Machine-learning estimates, not calculations

surrogate DFT-HSE06 predicts that a Sb–Na defect pair (SbAl–NaAl) in rhombohedral perovskite LaAlO₃ (remark: shallow levels aren't counted) has a (-2/0) defect level below the bottom of the conduction band of 1.22 eV.
ML-DFT-HSE06 gives a C–C defect pair (Cᵢ–C_Si) in alpha-quartz SiO₂ (No. 154) (remark: shallow levels aren't counted) a (0/+1) defect level below the bottom of the conduction band of 4.13 eV.
estimated DFT-HSE06 gives a Co–B defect pair (Coᵢ–B_C) in 4H-SiC (remark: shallow levels aren't counted) a (+1/+2) defect level below the bottom of the conduction band of 2.86 eV.
ML-estimated DFT-HSE06 predicts that a P–La defect pair (PO–LaHf) in ordered Hf₀.₅Zr₀.₅O₂ (No. 7) (ordered alloy structure) (remark: shallow levels aren't counted) has a (-2/0) defect level below the bottom of the conduction band of 2.61 eV.
ML-estimated DFT-HSE06 predicts that La on Y's site next to Zn on Y's site in cubic Y2O3 (Ia-3) (remark: shallow levels aren't counted) has a (-1/0) defect level below the bottom of the conduction band of 4.54 eV.
estimated DFT-HSE06 predicts that an O–Te defect pair (Oᵢ–Te_O) in beta-Ga₂O₃ (No. 12) (remark: shallow levels aren't counted) has a (+3/+4) defect level below the bottom of the conduction band of 3.27 eV.
ML-predicted DFT-HSE06 predicts that a vacancy–Se defect pair (VAl–SeN) in w-AlN (remark: shallow levels aren't counted) has a (0/+1) defect level below the bottom of the conduction band of 3.9 eV.
ML-DFT-HSE06 predicts that a Si–Na defect pair (SiZr–NaZr) in monoclinic ZrO₂ (No. 14) (remark: shallow levels aren't counted) has a (-3/-1) defect level below the bottom of the conduction band of 3.38 eV.
ML-predicted DFT-HSE06 gives a Fe–B defect pair (Feᵢ–B_Mg) in rock-salt MgO (remark: shallow levels aren't counted) a (+1/+2) defect level below the bottom of the conduction band of 2.65 eV.
ML-DFT-HSE06 predicts that a Fe–Si defect pair (Feᵢ–Si_C) in diamond (C) (remark: shallow levels aren't counted) has a (-1/0) defect level below the bottom of the conduction band of 0.79 eV.
ML-estimated DFT-HSE06 gives a Mn–Br defect pair (Mnᵢ–Br_Ge) in Ge-I (remark: shallow levels aren't counted) a (+1/+2) defect level below the bottom of the conduction band of 0.44 eV.
ML-DFT-HSE06 gives a Te–Ca defect pair (TeN–CaGa) in wurtzite GaN (remark: shallow levels aren't counted) a (0/+1) defect level below the bottom of the conduction band of 2.27 eV.
ML-predicted DFT-HSE06 gives F on P's site next to F on P's site in zinc-blende InP (F-43m) (remark: shallow levels aren't counted) a (0/+1) defect level below the bottom of the conduction band of 0.24 eV.
ML-predicted DFT-HSE06 predicts that a Sn–Sn defect pair (SnSi–SnSi) in beta-Si₃N₄ (remark: shallow levels aren't counted) has a (-2/0) defect level below the bottom of the conduction band of 1.67 eV.
surrogate DFT-HSE06 gives a C–F defect pair (Cᵢ–F_As) in zinc-blende GaAs (No. 216) (remark: shallow levels aren't counted) a (+1/+2) defect level below the bottom of the conduction band of 1.1 eV.